A fitted model's guesses for possibly hypothetical materials (not calculations)

Calculations on AuC5F3N6 (P2_1/c) with ML-r2SCAN + spin-orbit coupling yield a linear spin-splitting coefficient of the conduction band of 0.000 eV Å.
With ML-DFT-r2SCAN, we obtain for GaSr3Zn (P2_1/m) a small-sphere absorption in water over the 400–700 nm range of 35 μm²/μm³.
With ML-DFT-r2SCAN, we obtain for Nb2(TiO3)2(TiO4) (C2/c) a band gap E_g neglecting spin-orbit coupling (r2SCAN) of 0.3 eV.
With ML-DFT-r2SCAN, we obtain for Ca2GeZn (10-2) (P2_1/m) an isotropic part of the surface stress tensor (positive for tension) of 0.5 N/m.